Neural-network predictions for real and hypothetical materials:

According to ML-DFT-r2SCAN, rhombohedral Co7 In35 Nd7 Tb1 (R3) has an imaginary part of the dielectric constant due to interband transitions at 0.5 eV of 81.

According to ML-r2SCAN+rVV10, rhombohedral Au1 Pb2 Sb2 (R-3m) has an imaginary part of the dielectric constant due to interband transitions at 0.5 eV of 96.

According to ML-DFT-r2SCAN, monoclinic Al4 Ga5 Ir2 Ta3 Zn2 (C2/m) has an imaginary part of the dielectric constant due to interband transitions at 0.5 eV of 24.6.

According to ML-DFT-r2SCAN, Mg2ZrCo (P4mm) has an imaginary part of the dielectric constant due to interband transitions at 0.5 eV of 41.3.

At the ML-DFT-r2SCAN level, hexagonal Al2 Ga3 Sc1 (P63/mmc) shows an imaginary part of the dielectric constant due to interband transitions at 0.5 eV of 127.

At the ML-DFT-r2SCAN level, AgCa6Ga2 (Immm) shows an imaginary part of the dielectric constant due to interband transitions at 0.5 eV of 62.

At the ML-DFT-r2SCAN level, monoclinic As1 Fe2 In2 Te7 (C2/m) shows an imaginary part of the dielectric constant due to interband transitions at 0.5 eV of 23.6.

According to ML-DFT-r2SCAN, YMgAuCu (F-43m) has an imaginary part of the dielectric constant due to interband transitions at 0.5 eV of 88.